However they are worded, all statements below give machine-learned estimates of the named method's results, not calculations or measurements. Some random noise has been added.

In ML-predicted HSE06, the binding energy (energy released when two neutral defects form a neutral pair) associated with the 1NN complex of F on the As sublattice with a single Si atom replacing As in In0.5Ga0.5As, with In and Ga in alternate (001) planes (the real alloy is mostly random) is 0.7 eV.
In ML-predicted HSE06, the binding energy (cost of moving the two defects far apart, all species neutral) associated with an interstitial Cr atom in the first coordination shell of substitutional Te on the O site in ZrO2 (P21/c) is about -0.14 eV.
At the ML-predicted r2SCAN level, the dopant segregation energy for substitutional Mg on the Si site at the interface between Pd2As and Si(001) (remark: an idealized interface) is -3.08 eV.
ML-predicted r2SCAN | NbAl3 on Si(001) with the Hf_i defect at the interface (remark: an idealized interface) | bulk-to-interface transfer energy (dopant energy at the best interface site minus that in the semiconductor) | about -2.14 eV
Property: segregation energy per dopant atom; system: the Ni_i defect placed at the ScSb-on-Si(001) interface (remark: an idealized interface); ML-predicted r2SCAN value: -1.7 eV.
ML-predicted HSE06 predicts the binding energy (cost of moving the two defects far apart, all species neutral) for the nearest-neighbour pair of substitutional Au on the Si site and Ba at a site normally held by Si in Si (Fd-3m) to be about 1.93 eV.
At the ML-predicted r2SCAN level, the best-site segregation energy (interface minus semiconductor interior) for an interstitial Al atom at the interface of SiGe(110) with an overlayer of ErSb (remark: an idealized interface) is -3.5 eV.
Property: segregation energy (final minus initial energy as the dopant leaves the semiconductor interior for the best interface site); system: an extra Ta atom between lattice sites at the interface of Si(111) with an overlayer of VRh3 (remark: an idealized interface); ML-predicted r2SCAN value: -3.3 eV.
The ML-predicted r2SCAN number for the segregation energy (minimum dopant energy over interface sites minus its energy within the semiconductor) of the Al interstitial where VIr3 meets Si(111) (remark: an idealized interface) is -2.5 eV.
As for the Zn_i defect at the interface of Si(001) with an overlayer of Au (remark: an idealized interface), the segregation energy (energy change on moving the dopant from inside the semiconductor to its most stable interface site) with ML-predicted r2SCAN comes out at -2.5 eV.
Density functional theory with ML-predicted HSE06 puts the neutral-state binding energy for the Te-on-O substitution and the La-on-Mg substitution side by side in rock-salt MgO at -0.4 eV.
Within ML-predicted HSE06, the neutral-pair binding energy (positive when the pair is more stable than its separate neutral parts) for Ni at an interstitial site adjacent to a single Cr atom replacing Ge in SiGe, ordered as zinc blende (the real alloy is random) comes to about 1.41 eV.
The ML-predicted HSE06 prediction for the pair binding energy of the 1NN complex of C substituting for As with the Au_Al substitutional defect in AlAs (F-43m) (remark: all defects neutral) is about 0.33 eV.
What does ML-predicted r2SCAN give for the segregation energy (energy change on moving the dopant from inside the semiconductor to its most stable interface site) of the ZrH/Si(110) heterointerface hosting the Li interstitial (remark: an idealized interface)? about -0.78 eV.
In the case of the RuAl(110)/W2C(111) (ζ-Fe2N structure) interface after the addition of B at a dose of 2.7e14 cm^-2 (remark: not checked against measurements), the relaxed film-substrate work of separation from ML-predicted r2SCAN is about 3.5 J/m2.
This section concerns an interstitial Ni atom at the boundary between SiGe(001) and a film of C49-TiSi2 (remark: an idealized interface), whose best-site segregation energy in ML-predicted r2SCAN is about -1.6 eV.
The ML-predicted HSE06 prediction for the neutral-state binding energy of a single Be atom replacing Zr as a nearest neighbour of Pt on the Si sublattice in zircon, ZrSiO4 is 2.3 eV.
